Values estimated by a neural network for materials that may not exist (not simulated directly):

We ran ML-r²SCAN on CuZrGe [Cmcm] and found that its interband ε2 (0.5 eV) is 27.8.
When C30H34Co2N4Se8 [P-1] is calculated with ML-r2SCAN+rVV10, the hole density of states mass is 9.2 m_e.
We ran ML-r2SCAN+U on Zn3V2O8 [Cmc21] and found that its electron mass (along c) is 4.3 m_e.
When VFeBiSe5 [P-1] is calculated with ML-r2SCAN+U, the elastic constant (C44) is 15.0 GPa.
We ran ML-r2SCAN+U on Cu2Ca3BaO6 [Cm] and found that its estimated least direct gap is 1.70 eV.
When AlZnSiMo [Pm-3m] is calculated with ML-r²SCAN, the interband ε2 (3 eV) is 17.3.
When NiSr2Ti3P6O24 [R3] is calculated with ML-r2SCAN+U shifted to the HSE06 gap, the refractive index at 589 nm (across c) is 1.81.
We ran ML-r2SCAN+U and HSE06 on HfMnMg2O6 [P21/c] and found that its total infrared intensity is 11276 km/mol.
When Ni(111) on MgCO3(10−14) (calcite structure) is calculated with ML-r2SCAN+rVV10, the spacing is 2.18 Å.
We ran ML-r2SCAN+rVV10 on Be10AgN3H9Cl2 [C2] and found that its zero point energy is 152 meV/atom.
We ran ML-r2SCAN+U on CaCrO5As [C2/c] and found that its magnon bandwidth is 25 meV.
We ran ML-r2SCAN+rVV10 on cubic AlSb(110) grown on orthorhombic Pb2OClF(001), lattice match 2 and found that its interface dipole is 0.52 eV.
We ran ML-r²SCAN on In2Pd5Ni5 [C2/m] and found that its states at Fermi level is 0.79 per eV per atom.
We ran ML-r²SCAN on Al5Li3Na2O10 [P-4m2] and found that its elastic constant (C11) is 244 GPa.
When UCu2KSe4 [Ama2] is calculated with ML-r2SCAN+rVV10, the magnetic moment is 0.001 μB per atom.
We ran ML-r2SCAN with HSE06's shift on non-crystalline H9Ni65Si26 (2.823 g/cm3) (remark: a learned potential made the glass; this method failed a lab check) and found that its refractive index at 633 nm is 2.565.
We ran ML-r2SCAN+rVV10 on cubic InAs(110) grown on orthorhombic InS(101) and found that its interface dipole is 0.03 eV.
When Bi6Mn3As8O32 [P1] is calculated with ML-r2SCAN+U shifted to the HSE06 gap, the onset of direct absorption at 10 per μm is 4.07 eV.
We ran ML-r²SCAN on Tl4Mg2Au3 [C2/m] and found that its daylight through a 10 nm film is 21.4 %.
We ran ML-r²SCAN on HfP9Pd5Au3 [C2/m] and found that its lowest plasmon is 18.2 eV.
When SnSr3Te4P2S5 [P-3] is calculated with ML-r2SCAN+rVV10, the hole mass (along c) is 1.78 m_e.
When Al2In6GaP9 [I-42m] (at 300 K) is calculated with ML-r²SCAN, the lattice thermal diffusivity is 19.8 mm²/s.
We ran ML-r2SCAN+U on WAs11Se16 [C222] and found that its Debye temperature is 165 K.
When Ge16SbSe16S3 [Pnma] is calculated with ML-r2SCAN+rVV10 shifted to the HSE06 gap, the onset of direct absorption at 10 per μm is 1.66 eV.